Machine-learning estimates, not calculations

compound; space group; system; method; neutral-state association energy [eV]
monoclinic HfO2; P21/c; nearest-neighbour pair of one Zr atom in place of a host Hf atom and the Se-on-O substitution; ML-estimated HSE06; 0.06